To the reader: each result here is what a machine-learned model estimates the named functional would give, not a calculation or measurement. Some random noise has been added.

The estimated HSE value of the Eb for neutral pair from neutral constituents (> 0 is attractive) for B on Zn's site next to interstitial Nb in InGaZnO4 (P2/m, an ordered alloy) is 0.70 eV.
[estimated HSE] The E_bind (positive = bound) for neutral defects for the Ba_Ti-Sr_Ti complex in rutile TiO2 is 0.4 eV.
Estimated r2SCAN+rVV10 puts the separation energy per unit area (after relaxation, impurity kept on the side that minimizes the energy) for rhodium(111) bonded to magnesium fluoride (101) with an amount of hydrogen equivalent to 0.18 ML in between (remark: this method failed a lab check: a work of adhesion's change between two substrates) at 0.5 J/m².
Q: What is the estimated r²SCAN interface segregation energy (referenced to the dopant inside the semiconductor, negative if the best interface site attracts it) for the cadmium/silicon(100) interface with gallium substituting for Si (remark: an idealized interface)? A: -0.66 eV.
